Machine-learning estimates, not calculations

When a Ge-for-Si substitution paired with a Nb-for-Si substitution in α-quartz SiO2 [P3221] is calculated with ML-HSE06, the pair binding energy (Ge_Si^0 + Nb_Si^+1 -> (Ge_Si-Nb_Si)^+1, positive means attraction) is 0 eV.